Estimated by a model fitted to DFT

We ran estimated r2SCAN+rVV10 on I4/mcm Ta2B(001) on Fm-3m SrO(100) (remark: this method failed a lab check: work of separation) and found that its ideal work of separation (W_sep) is 1.24 J m-2.

When MoP(0001)/HgCdO2(010) is calculated with estimated r2SCAN+rVV10 (remark: this method failed a lab check: work of separation), the ideal work of separation (W_sep) is 3.57 J m-2.

We ran estimated r2SCAN+rVV10 on Cmcm TaB(010) on I4/mmm La2BiO2(103) and found that its ideal work of separation (W_sep) is 2.61 J m-2.

When PtSi(011)/YPd3(111) is calculated with estimated r2SCAN+rVV10, the ideal work of separation (W_sep) is 2.99 J m-2.